# Learned estimates of DFT results for real and hypothetical materials (not first-principles results)

interface of GaN with MgZnO (18.75% Mg), (0001) orientation, at the in-plane lattice constant of AlN
functional: ML-HSE06 + spin-orbit coupling
remark: this method failed a lab check
conduction-band offset (Mg0.1875Zn0.8125O minus GaN): -0.2 eV

interface of In0.875Ga0.125As0.3125P0.6875 with InAsP (93.75% P), (001) orientation, at the in-plane lattice constant of InP
functional: ML-HSE06 + spin-orbit coupling
remark: this method failed a lab check
conduction-band offset (InAs0.0625P0.9375 minus In0.875Ga0.125As0.3125P0.6875): 0.1 eV